## Ag₂ZnO₂ (P4₃2₁2, tetragonal)
ML-r²SCAN results
m_h (∥ ab): 1.69 m_e

## Rb₂AtCl (R-3m, rhombohedral)
ML-r2SCAN+rVV10 results
m_h (∥ ab): 1.81 m_e

## ordered Hg₀.₅Zn₀.₅O (R-3m, rhombohedral)
ML-r²SCAN results
m_h (∥ ab): 1.49 m_e

## Tl2HfTe3O12 (R-3m)
ML-r²SCAN results
m_h (∥ ab): 5.4 m_e

## KSc₃Ag₂Se₆ (P-31c, trigonal)
ML-r²SCAN results
m_h (∥ ab): 0.44 m_e

## ordered Ba₀.₅Sr₀.₅H₂ (P4/nmm, tetragonal)
ML-r2SCAN+rVV10 results
m_h (∥ ab): 0.71 m_e

## magnesium indium selenide (I-4, tetragonal)
ML-r2SCAN+rVV10 results
m_h (∥ ab): 1.03 m_e

## C₁₆H₈O₁₀Ti₂ (I4₁22, tetragonal)
ML-r2SCAN+rVV10 results
m_h (∥ ab): 6.1 m_e

## Cd₃TaN₃Br₂ (P6₃cm, hexagonal)
ML-r²SCAN results
m_h (∥ ab): 1.75 m_e

## Na₂Ca₂BiSb (P4mm, tetragonal)
ML-r2SCAN+rVV10 results
m_h (∥ ab): 0.92 m_e

## Rb₂WF₆ (P-3m1, trigonal)
ML-r2SCAN+U+rVV10 results
m_h (∥ ab): 12.9 m_e

## AgAt (P63mc)
ML-r2SCAN+rVV10 results
m_h (∥ ab): 0.94 m_e

## Rb₂MnSnTe₄ (I-4, tetragonal)
ML-r2SCAN+rVV10 results
m_h (∥ ab): 1.77 m_e

## RbGaTiO₄ (P31c, trigonal)
ML-r²SCAN results
m_h (∥ ab): 6.1 m_e

## PbFeSnF₆ (P4₂nm, tetragonal)
ML-r2SCAN+U results
m_h (∥ ab): 19.4 m_e

## N16H8O10V2 (I4122)
ML-r2SCAN+rVV10 results
m_h (∥ ab): 16.2 m_e

## tricalcium tellurate (I-4, tetragonal)
ML-r²SCAN results
m_h (∥ ab): 5.5 m_e

## Rb₂ReH₉ (P-62m, hexagonal)
ML-r²SCAN results
m_h (∥ ab): 15.3 m_e

## RuSi64 (R-3m)
ML-r²SCAN results
m_h (∥ ab): 0.45 m_e

## NH₄In(HAsO₃)₂ (P6₃mc, hexagonal)
ML-r2SCAN+rVV10 results
m_h (∥ ab): 4.1 m_e

## Li₁₄V₂O₃N₆ (P-3, trigonal)
ML-r²SCAN results
m_h (∥ ab): 3.09 m_e

## Mg₂Al₃CrSe₈ (R-3m, rhombohedral)
ML-r²SCAN results
m_h (∥ ab): 1.30 m_e

## Rb₂HfAs₂S₆ (P-3, trigonal)
ML-r2SCAN+rVV10 results
m_h (∥ ab): 1.25 m_e